Rough figures, taken from calculations and perturbed at random

Formula	Space group	System	Functional	Remark	Result
GaSb	-	Hf atom at an interstitial site with charge +2, zinc-blende, unpaired electrons: 2	approximate r2SCAN	If the spin changes on the way, to 0 unpaired electrons, the barrier in r2SCAN could be as low as 1.38 eV	migration barrier (in all three dimensions) 1.44 eV
ZnTe	F-43m	interstitial He diffusion, zinc-blende, charge 0	approximate r2SCAN	-	migration barrier (in all three dimensions) 0.55 eV
ZnS	-	interstitial Ti atom in the +1 charge state, zinc-blende, unpaired electrons: 3	approximate HSE06	If the spin changes on the way, to 1 unpaired electrons, the barrier in r2SCAN could be as low as 1.22 eV; If the spin changes on the way, to 1 unpaired electrons, the barrier in HSE06 could be as low as 1.34 eV	energy barrier for diffusion (excluding formation) (in all three dimensions) 2.14 eV
wurtzite ZnO	-	interstitially diffusing In with charge +3	approximate r2SCAN	r2SCAN's barrier changed by +0.34 eV from the smaller supercell to the larger, so it may not be converged in the cell's size	migration enthalpy (within the (0 0 1) plane) 1.24 eV
CaF2	-	Pt on interstitial sites in charge state +2, fluorite-type	approximate r2SCAN	-	rate-limiting migration barrier (in all three dimensions) 1.92 eV
Sc2O3	Ia-3	Al on interstitial sites, q = +3, bixbyite	approximate HSE06	-	energy barrier for diffusion (excluding formation) (in all three dimensions) 1.9 eV
In2O3	Ia-3	interstitial Cl diffusion, bixbyite, charge +1	approximate HSE06	-	migration barrier (in all three dimensions) 1.92 eV
BeO	P63mc	interstitially diffusing W carrying total charge +2, wurtzite, unpaired electrons: 2	approximate r2SCAN	-	migration barrier (within the (0 0 1) plane) 1.89 eV
HfZrO4	Pc	interstitial argon diffusion, ordered ferroelectric, charge 0	approximate r2SCAN	r2SCAN's barrier changed by -0.35 eV from the smaller supercell to the larger, so it may not be converged in the cell's size	kinetic barrier to long-range diffusion (along [0 0 1]) 1.55 eV
LiTaO3	-	F_O with a neighbouring V_O in the +3 charge state, rhombohedral	approximate r2SCAN	The guest and the vacancy have formal charges of one sign, so they may repel, and be kept together only by the definition	hopping barrier for long-range diffusion (in all three dimensions) 1.36 eV
cubic BN	-	mobile interstitial Ga [+1]	approximate HSE06	-	hopping barrier for long-range diffusion (in all three dimensions) 5.4 eV
SnO	P4/nmm	iron migration by the interstitial mechanism, tetragonal, charge +1, unpaired electrons: 3	approximate HSE06	-	diffusion barrier (within the (0 0 1) plane) 0.49 eV